Machine-learning estimates, not calculations

Y3Al5O12 in Ia-3d, Cl migration by the vacancy mechanism, garnet, on O's site, paired with a vacancy of O, charge +1 by ML-DFT-HSE06 => migration barrier 3.65 eV
4H-SiC, vacancy-mediated yttrium diffusion on the silicon sublattice, charge state -2 by ML-estimated DFT-HSE06 => migration barrier 3.93 eV
zircon-type ZrSiO₄, hafnium interstitial migration, charge state +2 by ML-predicted DFT-r2SCAN => migration barrier 0.51 eV
Al2O3 in R-3c, Zn migration by the vacancy mechanism, corundum, on Al's site, paired with a vacancy of Al, charge -3 by ML-predicted DFT-r2SCAN => migration barrier 2.45 eV
ZrN in Fm-3m, As migration by the vacancy mechanism, rock-salt, on N's site, paired with a vacancy of N by ML-predicted DFT-r2SCAN => migration barrier 3.9 eV
fluorite-type CoSi₂, vacancy-mediated platinum diffusion on the silicon sublattice by ML-estimated DFT-r2SCAN => migration barrier 1.91 eV
GeO2 in P3121, W migration by the interstitial mechanism, α-quartz, charge +4 by estimated DFT-HSE06 => migration barrier 1.57 eV
C54 TiSi₂, vacancy-mediated fluorine diffusion on the titanium sublattice by surrogate DFT-r2SCAN => migration barrier 3.67 eV
TiN in Fm-3m, H migration by the vacancy mechanism, rock-salt, on N's site, paired with a vacancy of N by ML-DFT-r2SCAN => migration barrier 2.48 eV
bixbyite Y₂O₃, vacancy-mediated tungsten diffusion on the yttrium sublattice, charge state -2 by ML-estimated DFT-r2SCAN => migration barrier 3.27 eV
bcc Mo, vacancy-mediated selenium diffusion on the molybdenum sublattice by ML-DFT-r2SCAN => migration barrier 1.65 eV
fcc Cu, vacancy-mediated oxygen diffusion on the copper sublattice by surrogate DFT-r2SCAN => migration barrier 0.7 eV
SnO2 in P42/mnm, Ba migration by the vacancy mechanism, rutile, on Sn's site, paired with a vacancy of Sn, charge -6 by ML-estimated DFT-r2SCAN => migration barrier 2.91 eV
AlAs in F-43m, vanadium migration by the interstitial mechanism, zinc-blende, charge +3 by estimated DFT-r2SCAN => migration barrier 1.45 eV
monoclinic ZrO₂, boron interstitial migration, charge state -1 by ML-DFT-HSE06 => migration barrier 1.74 eV
LiTaO3 in R3c, Co migration by the interstitial mechanism, rhombohedral, charge +3 by estimated DFT-HSE06 => migration barrier 2.48 eV